Approximate values: calculated results with some random noise added.

The substitutional impurity energy in the first atomic plane of germanium, referenced to the principal interfacial site for Ga in place of Ge or Si at the interface of Ge on Si(111) (1.95×10¹⁴ per cm²), according to approximate HSE, is about 0.0 eV.
With approximate r²SCAN, the energy at the Si site in bulk Si0.5Ge0.5 relative to the main interface site for carbon substituted for germanium or silicon at the interface of Si0.5Ge0.5 grown on Si(111) (1.95×10¹⁴ per cm²) (remark: the alloy is an ordered stand-in) is 0.2 eV.
The short answer is that the approximate r²SCAN E_rel (substitutional, Si atomic layer 3, main interface site = 0) for Sb in place of Ge or Si at the interface of Si0.75Ge0.25 on Si(001) (1.69×10¹⁴ per cm²) (remark: the alloy is an ordered stand-in) is -0.03 eV.
Approximate r²SCAN | Li as an interstitial at the interface of GaAs on Ge(110) (1.46×10¹⁴ per cm²) | energy at an interstitial site in the interface with respect to the main interfacial site | -0.04 eV
With exchange and correlation described by approximate r²SCAN, the energy at the Ga site in bulk In0.25Ga0.75As relative to the main interface site for Sn in place of Ga or In at the interface of In0.25Ga0.75As on GaAs(001) (1.56×10¹⁴ per cm²) is -0.05 eV.
At the approximate r²SCAN level, the ΔE vs. main interface site (Ga site, GaAs atomic layer 4) for Ge in place of Ga or In at the interface of In0.5Ga0.5P on GaAs(001) (1.56×10¹⁴ per cm²) is 0.0 eV.
For the Si-on-Si0.75Ge0.25(001) heterojunction with Te incorporated on an interfacial Ge or Si lattice site (1.66×10¹⁴ per cm²) (remark: the alloy is an ordered stand-in), the energy at the substitutional site in the second Si atomic layer relative to the main interface site at the approximate HSE level of theory is 0.02 eV.
The predicted relative energy E_rel on an interior Si lattice site (main interface site taken as zero) for carbon substituted for germanium or silicon at the interface of Si0.75Ge0.25 grown on Si(001) (1.69×10¹⁴ per cm²) (remark: the alloy is an ordered stand-in), using approximate r²SCAN, is 0.04 eV.
